Estimated by a model fitted to DFT

PdTe(10-10)/trigonal SiO2(01-11) by surrogate r2SCAN+rVV10 (remark: this method failed a lab check: work of separation) => interface separation energy 0.49 J/m^2
Sr3P2O8(01-12)/Gd3NbO7(100) by surrogate r2SCAN+rVV10 => interface separation energy 1.91 J/m^2
RbSmSe2(0001)/RbNdSe2(0001) by surrogate r2SCAN+rVV10 => interface separation energy 1.09 J/m^2
Nb3B4(001)/K2PtS2(011) by surrogate r2SCAN+rVV10 (remark: this method failed a lab check: work of separation) => interface separation energy 1.33 J/m^2
Pm-3m HfIr3(111) on P41212 SiO2(101) by surrogate r2SCAN+rVV10 (remark: this method failed a lab check: work of separation) => interface separation energy 2.8 J/m^2
Fm-3m Yb(110) on I4/mmm OsAl2(001) by surrogate r2SCAN+rVV10 (remark: this method failed a lab check: work of separation) => interface separation energy 1.85 J/m^2
ZrTe(11-20)/MgBr2(0001) by surrogate r2SCAN+rVV10 (remark: this method failed a lab check: work of separation) => interface separation energy 0.24 J/m^2
Fm-3m GeTe(100) on R-3m CuRhO2(01-12) by surrogate r2SCAN+rVV10 => interface separation energy 1.56 J/m^2
FeP2(010)/GdTaO4(001) by surrogate r2SCAN+rVV10 => interface separation energy 1.27 J/m^2
Nb21S8(100)/WSi2(001) by surrogate r2SCAN+rVV10 => interface separation energy 4.02 J/m^2
RuAl(110) on YTaO4(010) by surrogate r2SCAN+rVV10 (remark: this method failed a lab check: a work of adhesion's change between two substrates) => work of interfacial separation per unit area 1.15 J/m^2
Ta3Al2C(100)/t-HfO2(100) by surrogate r2SCAN+rVV10 (remark: this method failed a lab check: work of separation) => interface separation energy 2.13 J/m^2
Be(0001)/Zr3Al3C5(0001) by surrogate r2SCAN+rVV10 => interface separation energy 2.63 J/m^2
Pt(100)/YSi(111) by surrogate r2SCAN+rVV10 => interface separation energy 4.61 J/m^2
TiN(001) on CaTiO3(001) (orthorhombic perovskite structure) by surrogate r2SCAN+rVV10 (remark: this method failed a lab check: a work of adhesion's change between two substrates) => work of interfacial separation per unit area 1.35 J/m^2
Pm-3n Mo3Ge(110) on R-3c Ni3C(01-12) by surrogate r2SCAN+rVV10 => interface separation energy 5.21 J/m^2
I4/mmm MoSi2(110) on I4/mmm Pr2O2Te(103) by surrogate r2SCAN+rVV10 (remark: this method failed a lab check: work of separation) => interface separation energy 1.37 J/m^2
Fm-3m Co(111) on Pm-3m BaSnO3(100) by surrogate r2SCAN+rVV10 (remark: this method failed a lab check: work of separation) => interface separation energy 1.81 J/m^2
MgPd(110)/cubic CsPbBr3(110) by surrogate r2SCAN+rVV10 (remark: this method failed a lab check: work of separation) => interface separation energy 0.55 J/m^2
La(001) on Mo2B(101) by surrogate r2SCAN+rVV10 (remark: this method has passed no lab check, and failed one on pairs that react) => work of interfacial separation per unit area 3.23 J/m^2
Pm-3m TbMg(110) on Pm-3n Nb3Ge(100) by surrogate r2SCAN+rVV10 => interface separation energy 2.76 J/m^2
P-4m2 HgCdTe2(112) [zincblende (110)] on F-43m ScPtSb(110) by surrogate r2SCAN+rVV10 => interface separation energy 1.45 J/m^2
FePd(101)/Si2N2O(100) by surrogate r2SCAN+rVV10 (remark: this method failed a lab check: work of separation) => interface separation energy 2.61 J/m^2
HfRu(110)/BaGeO3(001) by surrogate r2SCAN+rVV10 (remark: this method failed a lab check: work of separation) => interface separation energy 1.62 J/m^2